Cu2GaAlO4 (P-3m1)
functional: ML-r2SCAN
static dielectric constant κ: 9

TiCrAg(103) surface (P4/nmm)
functional: ML-r2SCAN
work function Φ: 4.2 eV

amorphous Mg51Si33Al16 oxide
functional: ML-r2SCAN
remark: a learned potential made the glass
ΔEf: -3.0 eV per atom

junction between InAs and InAlP (93.75% In) on a (110) InP substrate
functional: ML-HSE06 + spin-orbit coupling
remark: this method failed a lab check
VBM of the first layer relative to the second layer: 0.7 eV